Machine-learning estimates, not calculations

P4/mmm NbRu(111) on I-42d MgGeAs2(001) by estimated r2SCAN+rVV10 (remark: this method failed a lab check: work of separation) => work of separation 3.32 J/m²
Sr (111) coating on BeAl₂O₄ (100) by estimated r2SCAN+rVV10 (remark: this method failed a lab check: a work of adhesion's change between two substrates) => work of separation 1.85 J/m²
P-43m Cu3TaTe4(100) on I4/mmm Ba2ZrO4(001) by estimated r2SCAN+rVV10 => work of separation 0.82 J/m²
tetragonal MnAl (001)/cubic FeS₂ (100) interface by estimated r2SCAN+rVV10 (remark: this method failed a lab check: work of separation) => work of separation 2.7 J/m²
Ru (0001) coating on rutile-structured GeO₂ (101) by estimated r2SCAN+rVV10 (remark: this method failed a lab check: a work of adhesion's change between two substrates) => work of separation 2.09 J/m²
trigonal Sb₂Te (0001)/tetragonal Rb₂CaH₄ (001) interface by estimated r2SCAN+rVV10 (remark: this method failed a lab check: work of separation) => work of separation 0.19 J/m²
tetragonal InGaP₂ (001) [zincblende (100)]/orthorhombic Sr₃Sn₂O₇ (100) interface by estimated r2SCAN+rVV10 => work of separation 1.14 J/m²
Cu (111) coating on HfSi₂ (101) by estimated r2SCAN+rVV10 (remark: this method has passed no lab check, and failed one on pairs that react) => work of separation 2.95 J/m²
hexagonal MoP (0001)/orthorhombic PtF₄ (100) interface by estimated r2SCAN+rVV10 (remark: this method failed a lab check: work of separation) => work of separation 4.61 J/m²
cubic ZrW₂ (110)/cubic YB₁₂ (110) interface by estimated r2SCAN+rVV10 => work of separation 6.97 J/m²
R-3m SrSn2As2(0001) on I4/mmm MoSi2(101) by estimated r2SCAN+rVV10 => work of separation 1.07 J/m²
Fddd TiGe2(010) on P63/mmc Nd(0001) by estimated r2SCAN+rVV10 => work of separation 2.41 J/m²
I4/mmm Ca4P2O(101) on I-42d CuInSe2(110) by estimated r2SCAN+rVV10 => work of separation 0.83 J/m²
Re (0001) coating on ZnF₂ (110) by estimated r2SCAN+rVV10 (remark: this method failed a lab check: a work of adhesion's change between two substrates) => work of separation 0.84 J/m²
Pm-3m Pd3Sn(111) on P-6m2 TaN(10-10) by estimated r2SCAN+rVV10 => work of separation 1.72 J/m²
orthorhombic LaGaO₃ (100)/orthorhombic YF₃ (010) interface by estimated r2SCAN+rVV10 => work of separation 1.33 J/m²